These calculated values have been blurred a little, so none is exact.

For the pair binding energy (isolated defects minus complex) for neutral pair from neutral constituents of the H_i-Y_Zr complex in zircon (ZrSiO4), approximate HSE06 yields 6.2 eV.
We consider the S_O-Lu_Hf complex in m-hafnia (remark: a level of Lu_Hf–S_O may be missing), for which the approximate HSE06 pair binding energy (isolated defects minus complex) for neutral pair from neutral constituents is 1.1 eV.
Approximate PBE0 ε(-2/-4) − Ev for Sr on Zr's site next to Sr on Zr's site in monoclinic ZrO2 (P21/c) (remark: the host may rearrange around Sr_Zr–Sr_Zr(-2)): about 2.3 eV.
If approximate r2SCAN is used for C on N's site next to Sc on Ga's site in wurtzite GaN (P63mc), the resulting lowest obtained energy ΔE_min at 4.54 Å defect spacing and charge -1, measured from the closest-pair configuration is -0.39 eV.
In this work, the pair binding energy (isolated defects minus complex) for neutral pair from neutral constituents for Sn on Ga's site next to Zr on Ga's site in beta-Ga2O3 (C2/m) at the approximate HSE06 level is -0.3 eV.
Note on the C-on-N substitutional defect at the interface of AlN on (0001)-oriented GaN (2.85×10¹⁴ per cm²): relative energy (N site in bulk-like GaN vs. main interface site) with approximate r2SCAN is 0.02 eV.
[approximate r2SCAN+rVV10 with HSE06 band edges] The ΔEc (In2Si2O7 relative to BN) for a film of In2Si2O7 (110) on hexagonal BN (0001) is -2.75 eV.
Within the approximate r2SCAN (VASP, relaxed) approximation, the bulk-to-site segregation energy for B for Si in the film (site 12, with 4 Ti and 3 Si as neighbours) at a contact of amorphous Ti0.33Si0.67 on Si, sample 3 takes the value -2.08 eV.
System: As_Si at the a-Ti0.33Si0.67/Si contact (sample 2, plane 2, site 4, neighbours: 1 Ti, 4 Si); functional: approximate HSE06 + SOC; bulk-to-site segregation energy: about -0.72 eV.
For Mn in place of Al or Ga at the interface of Al0.25Ga0.75N on GaN(0001) (2.85×10¹⁴ per cm²), the approximate r2SCAN dopant energy in bulk Al0.25Ga0.75N relative to bulk GaN is about -0.08 eV.
For Ga_Si at the a-Co0.50Si0.50/Si contact (sample 1, plane 2, site 4, neighbours: 2 Co, 3 Si), the bulk-to-site segregation energy at the approximate HSE06 + SOC level of theory is about -1.27 eV.
